Machine-learning estimates, not calculations

{"compound": "film of Sr₂Nb₅O₉ (001) on LaRh (001)", "method": "surrogate r²SCAN+rVV10", "work of separation [J/m²]": 2}
{"compound": "film of In (110) on ScGe₂ (010)", "method": "surrogate r²SCAN+rVV10", "work of separation [J/m²]": 1.48}
{"compound": "Ga (010)/Si-terminated 312 MAX-type Ti₃SiC₂ (0001) interface", "method": "surrogate r²SCAN+rVV10", "remark": "this method has passed no lab check, and failed one on pairs that react", "work of separation [J/m²]": 2.12}
{"compound": "P4/nmm LaOF(101) on P4/nmm SrHCl(001)", "method": "surrogate r²SCAN+rVV10", "work of separation [J/m²]": 0.33}